Properties predicted by machine learning for materials that may not exist.

Task: estimate the ML-DFT (r2SCAN) result for ErGa2 deposited on AlN(10-10).
Answer: interface energy 1.68 J m⁻²

Q: What does ML-DFT (r2SCAN) give for the (110) face of B2 Ba2 Cd1 O14 Si4 [I-42m, #121] (from the bulk band edges)?
A: The VBM depth below vacuum is 7.04 eV.

Q: What does ML-DFT (r2SCAN) give for Ag4 Ta3 [P4/nmm, #129]?
A: The E_form is 0.09 eV per atom.

Q: What does an ML model of the study of adsorption in HSE06 (starting from r2SCAN's structures) give for the (11-22) face of Bi1 Mn2 O6 [P-31m, #162]?
A: The F adsorption energy (HSE06) is 1.08 eV.